# Estimates from a network trained on simulations

Within ML-HSE, a-Ta0.43Sr0.26Ti0.18La0.13O1.89 (remark: a learned potential made the glass) is found to have a predicted band gap E_g including band-tail states of 4.69 eV.
Within ML-r²SCAN, amorphous Al2O3 with a crystalline Mg3Mo metal gate (remark: a learned potential made the glass; this method failed a lab check) is found to have an effective workfunction Φ_eff of 3.45 eV.